None of the values below was calculated or measured; each is a machine-learned estimate of what the named method would yield. Some random noise has been added.

What does ML-estimated HSE06 give for the defect binding energy (pair and separate parts all uncharged, positive means bound) of the centre in monoclinic ZrO2 resulting from the capture of interstitial Cl by a vacant Zr site? about 5.3 eV.
The relaxed separation energy per unit area for Rh(111) on FeB-type TiSi(110) with B at 8.1 atoms per nm² between them (remark: not checked against measurements), according to ML-estimated r2SCAN, is about 3.2 J/m².
The entry for interstitial F at the interface that Ge(001) forms with amorphous PrYO3 (remark: an idealized interface; a learned potential made the glass) records the ML-estimated r2SCAN interfacial dopant segregation energy as -2.9 eV.
For an interface between amorphous TiZrO4 and Ge(001) containing the Ru_i defect (remark: an idealized interface; a learned potential made the glass), the dopant segregation energy at the ML-estimated r2SCAN level of theory is about -0.8 eV.
Our ML-estimated r2SCAN+rVV10 estimate of the impurity-modified work of separation for the Mo(110)/rutile-type SiO2(100) junction incorporating an amount of H equivalent to 0.10 ML (remark: this method failed a lab check: a work of adhesion's change between two substrates) is 0.8 J/m².
The ML-estimated r2SCAN+rVV10 number for the relaxed work of separation of fluorite-type SrF2(110) coated with Ir(111), with a sheet density of 4.3e14 S atoms per cm² at the boundary (remark: this method failed a lab check: a work of adhesion's change between two substrates) is about 0.3 J/m2.
For reference, the ML-estimated r2SCAN+rVV10 work of separation for a film of Cr(110) on Ta-ended tungsten carbide-type TaN(0001) with 1.0e15 C atoms per square centimetre at the interface (remark: this method has passed no lab check, and failed one on pairs that react) is about 5.27 J/m2.
